Estimates for ideal, clean interfaces

Q: What does ML-estimated r2SCAN+rVV10 give for Fm-3m Al(100) on Pnma LaAsTe(001) (remark: this method failed a lab check: work of separation)?
A: The work of separation is 0.9 J/m².

Q: What does ML-estimated r2SCAN+rVV10 give for I4/mmm Gd₂BiO₂ (103) on R3̄m AgScO₂ (011̄2) (remark: this method failed a lab check: work of separation)?
A: The work of separation is 1.2 J/m².

Task: estimate the ML-estimated r2SCAN+rVV10 result for Cmc2₁ Si₂N₂O (010) on I4/mmm Li₂CN₂ (101).
Answer: work of separation 1.7 J/m²

Task: estimate the ML-estimated r2SCAN+rVV10 result for Fm3̄m Li₃Sb (110) on Immm Na₂PtO₂ (001).
Answer: work of separation 1.1 J/m²

Task: estimate the ML-estimated r2SCAN+rVV10 result for Pm3̄m Sc₃InN (111) on Fd3̄m MgAl₂O₄ (111) (remark: this method failed a lab check: work of separation).
Answer: work of separation 3 J/m²

Q: What does ML-estimated r2SCAN+rVV10 give for P4₂/mnm RuO₂ (100) on P6₃/mmc PtSn (101̄1)?
A: The work of separation is 1.6 J/m².

Q: What does ML-estimated r2SCAN+rVV10 give for Cmcm YSi (001) on P3̄m1 Mg₃Sb₂ (0001) (remark: this method failed a lab check: work of separation)?
A: The work of separation is 1.3 J/m².

Task: estimate the ML-estimated r2SCAN+rVV10 result for P2₁2₁2₁ GeF₂ (101) on P6₃22 BaAl₂O₄ (101̄0).
Answer: work of separation 1.2 J/m²